Approximate values: calculated results with some random noise added.

According to approximate HSE, the binding energy (positive if they attract) (between neutral defects) for a defect pair of substitutional In and substitutional P in diamond cubic Si equals 2.3 eV.
Going by approximate HSE, the binding energy (positive if they attract) (between neutral defects) for Mg on Hf's site next to Sc on Hf's site in monoclinic HfO2 (P21/c) should be about 0.70 eV.
In approximate HSE, the binding energy (positive if they attract) (between neutral defects) associated with B on Mg's site next to a vacancy of O in MgO (Fm-3m) (remark: B_Mg–v_O can rearrange into a lower defect) is about 0.7 eV.
Turning to As on N's site next to interstitial Be in wurtzite GaN (P63mc) (remark: the host may rearrange around As_N–Be_i(0)), the approximate HSE binding energy (positive if they attract) (between neutral defects) amounts to 0.27 eV.
The binding energy (positive if they attract) (between neutral defects) that approximate HSE assigns to a defect pair of substitutional P and a C interstitial defect in c-Si is about 1.14 eV.
Note on a defect pair of O-site S and a F interstitial defect in monoclinic HfO2 (#14) (remark: S_O–F_i can rearrange into a lower defect; the host may rearrange around F_i(0); F_i can rearrange into a lower defect): binding energy (positive if they attract) (between neutral defects) with approximate HSE is about 1.85 eV.
